Learned estimates of DFT results for materials that may not exist.

ML-r2SCAN+rVV10 run on tetragonal Hf₂TaAsTe₂ (P4̄m2, #115) finished: Im ε_inter at ħω = 1 eV = 16.2
ML-DD-r2SCANH with spin-orbit coupling run on BaSrNdSbO6 (F-43m) (remark: 4f levels left out) finished: DD-r2SCANH minimum direct gap minus fundamental gap = 0.061 eV
ML-r2SCAN+U run on tetragonal GaFe₂O₆ (P4₂/mnm, #136) finished: magnetic moment = 0.276 μ_B/atom
ML-r2SCAN+rVV10 run on P-6m2 WN(10-10) on R-3m Sr2NI(0001) finished: interface dipole Δ = 0.52 eV